These calculated values have been blurred a little, so none is exact

| Formula | Space group | Case | Functional | Remark | Result |
|---|---|---|---|---|---|
| β-Si3N4 | - | Ti on Si's site next to a vacancy of N | approximate HSE06 | - | ε(-1/-2) − E_V 3.91 eV |
| B4 ZnO | - | first-neighbour pair formed by a vacancy left by a missing O atom and the O vacancy | approximate HSE06 | v_O–v_O(+4) may not be converged | +4/+2 level relative to the VBM 0.47 eV |
| HfSiO4 | I41/amd | P_Si-Ti_Hf complex | approximate HSE06 | - | E(-1/-2) − E_VBM 5.98 eV |
| silicon | - | substitutional In on the Si site and Ni at an interstitial site side by side | approximate HSE06 | - | ε(+1/0) − E_V -0.01 eV |
| c-BN | - | vacancy on the N sublattice next to substitutional S on the N site | approximate HSE06 | S_N–v_N can rearrange into a lower defect; at or just beyond a band edge in HSE06 | +3/+2 level relative to the VBM -0.05 eV |
| monoclinic Ga2O3 | - | vacancy on the Ga sublattice in the first coordination shell of a single Ge atom replacing Ga | approximate HSE06 | the host may rearrange around Ge_Ga–v_Ga(+1) | +1/0 level relative to the VBM 0.96 eV |
| hexagonal La2O3 | - | Al on La's site next to interstitial O | approximate HSE06 | the host may rearrange around Al_La–O_i(+2) | +2/+1 ionization level above the VBM 0.85 eV |
| 3C-SiC | F-43m | aluminum substituting for silicon paired with a missing silicon atom | approximate HSE06 | Al_Si–v_Si(0) can rearrange into a lower defect; Al_Si–v_Si(-1) can rearrange into a lower defect; Al_Si–v_Si can rearrange into a lower defect | position of the 0/-1 level above the VBM 0.57 eV |
| cubic Y2O3 | Ia-3 | substitutional Ge on the Y site paired with the O vacancy at nearest-neighbour distance | approximate HSE06 | - | -1/-2 charge-state transition energy above the VBM 4.21 eV |
| α-Al2O3 | - | Be on Al's site | approximate HSE06 | - | transition level above valence band (+1/0) 0.68 eV |
| wurtzite AlN | - | nearest-neighbour pair of the N interstitial and the B_Al substitutional defect | approximate HSE06 | - | E(+3/+2) − E_VBM 0.09 eV |
| wurtzite GaN | - | F atom occupying a N site paired with a H atom at an interstitial site | approximate HSE06 | - | position of the +3/+1 level above the VBM 1.21 eV |